Approximate values: calculated results with some random noise added.

For the n-SBH of MoP(10-11) (P-6m2) deposited on La2O3(01-11) (P-3m1) (remark: this method failed a lab check: a barrier's change between two metals on one substrate), approximate r2SCAN+rVV10 with HSE06 band edges yields about 1.86 eV.
System: a TiSb2/Ge(111) stack (remark: this method failed its lab check); functional: approximate r2SCAN with HSE06 band edges; n-SBH: about 0.2 eV.
The approximate r2SCAN with HSE06 band edges functional places the n-SBH for a PtIn2/SiGe(001) stack (remark: this method failed its lab check) at 1.15 eV.
This section concerns α-FeSi2 on 6H-SiC(0001) (remark: this method failed its lab check), whose n-SBH in approximate r2SCAN with HSE06 band edges is 1.1 eV.
The approximate r2SCAN with HSE06 band edges functional places the n-SBH for Mo2C on AlGaN2(0001) (remark: this method failed its lab check) at about 2.33 eV.
Evaluating the n-SBH for YNi on Ge(001) (remark: this method failed its lab check) with approximate r2SCAN with HSE06 band edges gives 0.66 eV.
At the approximate r2SCAN+rVV10 with HSE06 band edges level, the n-SBH for Ni(001) on YPO4(100) (zircon structure) is 3.15 eV.
Approximate r2SCAN+rVV10 with HSE06 band edges n-SBH for the ZrSiSe–WSSe monolayer (S side down) interface (remark: this method failed a lab check: a barrier's change between two contacts, against spectra): 1.01 eV.
The approximate r2SCAN with HSE06 band edges number for the n-SBH of a TiSi2/Si(111) stack, with Ir segregation (remark: this method failed its lab check) is about 0.33 eV.
With the approximate r2SCAN with HSE06 band edges functional, the n-SBH for a Dy/SiGe(001) stack (remark: 4f levels left out) works out to about 0.22 eV.
Estimated n-SBH for a NbSi2/AlGaN2(10-10) stack (remark: this method failed its lab check) (approximate r2SCAN with HSE06 band edges): about 1.17 eV.
As for the Ir(100)–MoSSe monolayer (S side down) interface (remark: this method failed a lab check: a barrier's change between two contacts, against spectra), the n-SBH with approximate r2SCAN+rVV10 with HSE06 band edges comes out at about 0.2 eV.
The approximate r2SCAN+rVV10 with HSE06 band edges data give the n-SBH for Hf3AlN(021) (Cmcm) deposited on AgAlS2(101) (I-42d) (remark: this method failed a lab check: a barrier's change between two metals on one substrate) as 0.63 eV.
Using approximate r2SCAN with HSE06 band edges, we find that the n-SBH for an YNi/3C-SiC(110) stack (remark: this method failed its lab check) is about 0.47 eV.
